## amorphous SiO2/HfO2 with an oxide layer of 75% Ca and 25% Tb
ML-r2SCAN results
remark: a learned potential made the glass; this method failed a lab check; the HfO2 is largely crystalline
threshold shift: -0.773 V

## Cu(111) on a TiB(210) substrate
ML-r2SCAN+rVV10 results
remark: this method failed a lab check
work of separation: 3.61 J/m²

## AlAs/InP0.8125As0.1875 interface, coherently strained to (001)-oriented GaAs
ML-HSE06 + SOC results
remark: this method failed a lab check
hole barrier from the first layer into the second: -0.39 eV

## BaZnF4(110) [Cmc21]/LaYO3(001) [Pnma] heterojunction
ML-r2SCAN+rVV10 with HSE06 band edges results
valence offset (film less substrate): -2.58 eV

## Hf4C2SbAs [#187], (0001) surface plane
ML-PBEsol results
surface energy: 1.44 J/m²

## NbIn2 [Fddd], Nb and In on each other's sites, charge: 0
ML-r2SCAN results
energy to exchange two nearby atoms: 1.94 eV

## H16C13Cl2O7F2 [#2]
ML-r2SCAN+rVV10 results
formation energy: -0.52 eV per atom

## Y2C(0001) [R-3m]/CaF2(111) [Fm-3m]
ML-r2SCAN+rVV10 with HSE06 band edges results
remark: this method failed a lab check
electron barrier: 1.49 eV

## LiF(100) [Fm-3m]/Rb2CaH4(001) [I4/mmm] heterojunction
ML-r2SCAN+rVV10 with HSE06 band edges results
valence offset (film less substrate): -4.00 eV

## hafnium zirconium nickel germanide Hf2ZrNi4Ge4 [#71]
ML-r2SCAN results
shear modulus: 98 GPa

## NiZr2 [Fddd], (011) surface
ML-RPBE results
adsorption energy of H by RPBE: -0.92 eV

## sodium protactinium oxide Na3PaO4 [#13]
ML-r2SCAN results
electron effective mass: 27.1 electron masses